Surrogate-model predictions

Compound, Space group, Case, Functional, Remark, (2+/1+) double donor level above the valence band [eV]
ordered Hf0.5Zr0.5O2, "Pc, monoclinic", "vacancy-Al pair (Va_{O}–Al_{Zr}), an ordered alloy", ML-estimated HSE06, shallow levels aren't counted, 0.67